Formula  Method  Remark  Result
cubic HfO2 (111)/SrGd2O4 (001) heterostructure  ML-r2SCAN+rVV10 with HSE06 band edges  4f levels left out  VBO (HfO2 relative to SrGd2O4) -0.28 eV
Ba3TiS5 (001)/ZrSiO4 (100) heterostructure  ML-r2SCAN+rVV10 with HSE06 band edges  -  VBO (Ba3TiS5 relative to ZrSiO4) 3.88 eV
AlInN2 (100) [wurtzite (11-20)]/trigonal Pr2O3 (0001) heterostructure  ML-r2SCAN+rVV10 with HSE06 band edges  4f levels left out  VBO (AlInN2 relative to Pr2O3) 1.28 eV
Si (110)/TaON (11-1) heterostructure  ML-r2SCAN+rVV10 with HSE06 band edges  -  VBO (Si relative to TaON) 2.18 eV
P2/c LuTaO4(11-1) on C2/m Ga4GeO8(001)  ML-r2SCAN+rVV10 with HSE06 band edges  -  VBO (LuTaO4 relative to Ga4GeO8) 0.11 eV
InTaO4 (010)/CuGaSe2 (101) heterostructure  ML-r2SCAN+rVV10 with HSE06 band edges  -  VBO (InTaO4 relative to CuGaSe2) -2.60 eV
Ca2Ge (100)/Ge (110) heterostructure, fit 2  ML-r2SCAN+rVV10 with HSE06 band edges  -  VBO (Ca2Ge relative to Ge) -0.27 eV
trigonal La2O3 (0001)/CsHoSe2 (10-11) [R-3m] heterostructure  ML-r2SCAN+rVV10 with HSE06 band edges  4f levels left out  VBO (La2O3 relative to CsHoSe2) -1.38 eV
KNiF3 (100)/MoO3 (100) heterostructure  ML-r2SCAN+rVV10 with HSE06 band edges  -  VBO (KNiF3 relative to MoO3) 1.39 eV
Ba3Nb2O8 (0001)/SrSe (100) heterostructure  ML-r2SCAN+rVV10 with HSE06 band edges  -  VBO (Ba3Nb2O8 relative to SrSe) -2.73 eV
SrTiO3 (110)/SrGd2O4 (001) heterostructure  ML-r2SCAN+rVV10 with HSE06 band edges  4f levels left out  VBO (SrTiO3 relative to SrGd2O4) -0.17 eV
InN (10-10)/Sr3SiO (010) heterostructure  ML-r2SCAN+rVV10 with HSE06 band edges  -  VBO (InN relative to Sr3SiO) -1.41 eV